Mg3Sb2 (magnesium antimonide) in I4_1/acd, point defect Vac(Sb) by ML-DD-RSH-CAM (remark: further charges may be stable) -> transition level above valence band (+1/0) 1.40 eV
orthorhombic perovskite-structured NaTaO3(010)–Tl(0001) interface by ML-r2SCAN+rVV10 (remark: this method failed a lab check) -> work of separation 0.40 J/m²
TaB on a 3C-SiC(110) substrate by ML-r2SCAN with HSE06 band edges (remark: this method failed a lab check) -> electron barrier 0.62 eV
As2 Ca1 Ga2 in R-3m, point defect Mo(As) by ML-DD-RSH-CAM (remark: further charges may be stable) -> transition level above valence band (+1/0) 0.01 eV